Estimated by a model fitted to DFT

Calculations on the C-Li pair (Cᵢ–Liᵢ) in wurtzite gallium(III) nitride (space group P6₃mc) with ML-predicted DFT-HSE06 (remark: shallow levels aren't counted) yield a double donor level (+2/+1) above Ev of 1.22 eV.